Estimates for ideal, clean interfaces

## orthorhombic magnesium silicon nitride (100) deposited on monoclinic HgCdO₂ (100)
ML-r2SCAN+rVV10 results
ideal work of separation (W_sep): 1.61 J/m2

## cubic yttrium monoselenide (100) deposited on CsCl-type YbIn (110)
ML-r2SCAN+rVV10 results
ideal work of separation (W_sep): 1.07 J/m2

## hexagonal technetium (0001) deposited on MAX-phase V₂GaC (0001)
ML-r2SCAN+rVV10 results
ideal work of separation (W_sep): 5.66 J/m2

## hexagonal nickel nitride (101̄1) deposited on cubic scandium trialuminide (100)
ML-r2SCAN+rVV10 results
ideal work of separation (W_sep): 4.66 J/m2

## CsCl-type SmRh (110) deposited on hexagonal cadmium selenide (112̄0)
ML-r2SCAN+rVV10 results
remark: this method failed a lab check: work of separation
ideal work of separation (W_sep): 1.48 J/m2

## monoclinic Co₂Al₉ (101) deposited on α-MoGe₂ (001)
ML-r2SCAN+rVV10 results
ideal work of separation (W_sep): 3.62 J/m2

## orthorhombic copper monotelluride (001) deposited on marcasite-type copper diselenide (010)
ML-r2SCAN+rVV10 results
ideal work of separation (W_sep): 0.3 J/m2

## aluminum (111)/indium tantalate (010) interface
ML-r2SCAN+rVV10 results
remark: this method failed a lab check: a work of adhesion's change between two substrates
separation work: 1.74 J/m2